# Estimates from a network trained on simulations for known or invented materials

Sr5SnTe6 in C2/m by ML-r2SCAN+rVV10 → energy of zero-point lattice vibrations 17.2 meV per atom